## SrTmTaO₅ (#15), (102̄) slab
ML-r2SCAN results
remark: 4f levels left out
ionization energy: 5.89 eV

## Sr₃Nb₂O₈ (#166), (011̄5) slab
ML-r²SCAN+rVV10 results
ionization energy: 6.46 eV

## CsPaAt₆ (#166), (001) slab
ML-r²SCAN+rVV10 results
ionization energy: 5.81 eV

## PaOH₂F (#62), (100) slab
ML-r²SCAN+rVV10 results
ionization energy: 5.50 eV

## NbV₃O₁₀ (#115), (116) slab
ML-r²SCAN+rVV10 results
ionization energy: 7.62 eV

## KSeBr₃ (#11), (101) slab
ML-r²SCAN+D4 results
ionization energy: 6.37 eV

## KPuO₂(AsO₄) (#2), (010) slab
ML-r²SCAN+U results
ionization energy: 6.19 eV

## cubic double perovskite Sr₂MgMoO₆, (331) slab
ML-r2SCAN results
ionization energy: 5.16 eV

## K2HfMo3O9 (P63/m), (10-10) surface
ML-r2SCAN results
ionization energy: 3.71 eV

## Sr₂HgO₃ (#15), (100) slab
ML-r²SCAN+rVV10 results
ionization energy: 4.41 eV

## Cu₂ZrO₄ (#62), (100) slab
ML-r²SCAN+rVV10 results
ionization energy: 5.73 eV

## MnS₆F₂ (#12), (201̄) slab
ML-r²SCAN+U+rVV10 results
ionization energy: 5.87 eV

## CsBaSb (Pbca), (010) surface
ML-r2SCAN results
ionization energy: 2.36 eV

## Zn₂SnTe₄ (#121), (101) slab
ML-r2SCAN results
ionization energy: 5.45 eV

## KVTeO6 (Imma), (001) surface
ML-r2SCAN results
ionization energy: 5.66 eV

## ZnHfN₂ (#141), (100) slab
ML-r2SCAN results
ionization energy: 4.01 eV

## KNaF2 (P63/mmc), (10-10) surface
ML-r2SCAN results
ionization energy: 6.00 eV

## B-type Tb₂O₃, (112) slab
ML-r2SCAN results
remark: 4f levels left out
ionization energy: 5.95 eV

## K₄CdH₁₀RhAu (#149), (0001) slab
ML-r2SCAN results
ionization energy: 3.60 eV

## Ca₃Nb₄O₁₂Cl₂ (#15), (100) slab
ML-r2SCAN results
ionization energy: 8.06 eV

## MnPt3O8 (R-3m), (0001) surface
ML-r²SCAN+rVV10 results
ionization energy: 7.18 eV

## La₂Sn₂Se₂O₃ (#164), (0001) slab
ML-r²SCAN+rVV10 results
ionization energy: 4.83 eV

## K₂PbSnCl₆ (#14), (100) slab
ML-r²SCAN+rVV10 results
ionization energy: 5.91 eV

## In₂GaFeP₄ (#121), (101) slab
ML-r2SCAN results
ionization energy: 5.30 eV